Estimates for ideal, clean interfaces

- F-43m SiC(110) on P-43m Cu3TaTe4(110): estimated r2SCAN+rVV10 W_sep 1.02 J/m^2
- orthorhombic Nb₂C (100) on tetragonal MnPt (101): estimated r2SCAN+rVV10 W_sep 3.13 J/m^2
- Pnnm Zr2Se(010) on P63/mmc Zn(0001): estimated r2SCAN+rVV10 W_sep 2.13 J/m^2
- cubic RbMnF₃ (100) on trigonal CaCd₂P₂ (101̄1): estimated r2SCAN+rVV10 W_sep 0.78 J/m^2
- tetragonal Sr₄P₂O (001) on cubic La₂Sn₂O₇ (100): estimated r2SCAN+rVV10 W_sep 2.58 J/m^2
- monoclinic CaAl₄O₇ (110) on orthorhombic BeSiN₂ (100): estimated r2SCAN+rVV10 W_sep 2.17 J/m^2
- tetragonal TaRu (111) on orthorhombic CaCl₂ (010): estimated r2SCAN+rVV10 (remark: this method failed a lab check: work of separation) W_sep 1 J/m^2
- Pmmn Cu3Sn(100) on P63/mmc K3Sb(0001): estimated r2SCAN+rVV10 (remark: this method failed a lab check: work of separation) W_sep 0.77 J/m^2
- Pm-3m HfRu(100) on P213 CoSi(111): estimated r2SCAN+rVV10 W_sep 5 J/m^2
- P-6m2 LiPd(10-10) on F-43m NbFeSb(100): estimated r2SCAN+rVV10 (remark: this method failed a lab check: work of separation) W_sep 2.8 J/m^2
- orthorhombic RuP₂ (101) on hexagonal InN (112̄0): estimated r2SCAN+rVV10 W_sep 2.73 J/m^2
- cubic HfIr₃ (111) on trigonal HfS₂ (0001): estimated r2SCAN+rVV10 (remark: this method failed a lab check: work of separation) W_sep 1.5 J/m^2
- I4/mmm Ba2SnO4(001) on Pnma CuSbS2(001): estimated r2SCAN+rVV10 W_sep 0.5 J/m^2
- monoclinic NbAs₂ (101̄) on hexagonal BaAgSb (101̄2): estimated r2SCAN+rVV10 (remark: this method failed a lab check: work of separation) W_sep 1.15 J/m^2
- cubic Ni (111) on cubic BaSnO₃ (100): estimated r2SCAN+rVV10 (remark: this method failed a lab check: work of separation) W_sep 1.88 J/m^2
- cubic Pt (111) on cubic Co₂FeAl (100): estimated r2SCAN+rVV10 W_sep 4.89 J/m^2
- I41/amd YSi2(103) on Fm-3m Ir(110): estimated r2SCAN+rVV10 W_sep 4.58 J/m^2
- Amm2 BaTiO3(010) on P4/nmm ThOSe(001): estimated r2SCAN+rVV10 W_sep 0.43 J/m^2
- tetragonal Pd₄Se (001) on tetragonal TiH₂ (112): estimated r2SCAN+rVV10 W_sep 3.32 J/m^2
- tetragonal Ni₃P (100) on cubic LiBr (100): estimated r2SCAN+rVV10 (remark: this method failed a lab check: work of separation) W_sep 0.65 J/m^2
- rhombohedral PdCoO₂ (011̄2) on cubic ZrCoBi (110): estimated r2SCAN+rVV10 (remark: this method failed a lab check: work of separation) W_sep 2.8 J/m^2
- I4/mcm W2B(001) on I-42m Cu2CdGeSe4(001): estimated r2SCAN+rVV10 (remark: this method failed a lab check: work of separation) W_sep 3.1 J/m^2
- orthorhombic Ti₆Ge₅ (010) on tetragonal TiAl₃ (112): estimated r2SCAN+rVV10 W_sep 2.77 J/m^2
- Fd-3m PrPt2(111) on Fd-3m ZrW2(111): estimated r2SCAN+rVV10 W_sep 4.89 J/m^2